{"formula": "CaHf2N4", "sg": "Cmcm", "xc": "ML-hybrid DFT (HSE06)", "predicted band gap [eV]": 0.10}
{"formula": "Ba4CuZnW2O12", "sg": "P4/m", "xc": "ML-hybrid DFT (HSE06)", "predicted band gap [eV]": 3.27}
{"formula": "CdLu2O4", "sg": "Fd-3m", "xc": "ML-DD-r²SCANH with spin-orbit coupling", "predicted band gap [eV]": 4.87}
{"formula": "K2Na6Eu3InTe8F4", "sg": "P-3m1", "xc": "ML-hybrid DFT (HSE06)", "predicted band gap [eV]": 0.06}
{"formula": "Bi5Mo2O11Cl5", "sg": "P-1", "xc": "ML-hybrid DFT (HSE06)", "predicted band gap [eV]": 2.86}
{"formula": "Ca11HfSi3C27", "sg": "I-4m2", "xc": "ML-DD-r²SCANH with spin-orbit coupling", "predicted band gap [eV]": 1.37}
{"formula": "YZnF6", "sg": "Fm-3m", "xc": "ML-hybrid DFT (HSE06)", "predicted band gap [eV]": 0.00}
{"formula": "Ba2ErFe3O7", "sg": "Pmmm", "xc": "ML-hybrid DFT (HSE06)", "remark": "4f levels left out", "predicted band gap [eV]": 0.82}
{"formula": "Ga2SnSe4", "sg": "P4/nmm", "xc": "ML-hybrid DFT (HSE06)", "predicted band gap [eV]": 1.66}
{"formula": "MgZn2Te3", "sg": "Cmc21", "xc": "ML-GW (G₀W₀@r²SCAN)", "predicted band gap [eV]": 3.04}
{"formula": "Na4Al2V3Fe3Pb2", "sg": "P63/mmc", "xc": "ML-hybrid DFT (HSE06)", "predicted band gap [eV]": 0.00}
{"formula": "C32H34Lu4O2", "sg": "P-1", "xc": "ML-hybrid DFT (HSE06)", "predicted band gap [eV]": 2.95}
{"formula": "Sc2SeS2", "sg": "C2/m", "xc": "ML-DD-RSH-CAM with spin-orbit coupling", "predicted band gap [eV]": 2.05}
{"formula": "Ni2TiF6", "sg": "P42/mnm", "xc": "ML-hybrid DFT (HSE06)", "predicted band gap [eV]": 2.60}
{"formula": "CdMgIn4Se4Te4", "sg": "Pm", "xc": "ML-DD-r²SCANH with spin-orbit coupling", "predicted band gap [eV]": 1.47}
{"formula": "Cs6NbZn2BiSb6", "sg": "P1", "xc": "ML-hybrid DFT (HSE06)", "predicted band gap [eV]": 1.17}